Estimated by a model fitted to DFT

| Formula | Symmetry | System | Functional | Remark | Result |
|---|---|---|---|---|---|
| ZrO2 | P42/nmc | Ni migration by the interstitial mechanism, tetragonal, charge +2 | ML-HSE06 | - | diffusion barrier 2.14 eV |
| HfZrO4 | Pc | Sr_Zr-Na_i complex, an ordered alloy | ML-estimated HSE06 | shallow levels aren't counted | energy of the +2/+1 transition above the valence band top 0.5 eV |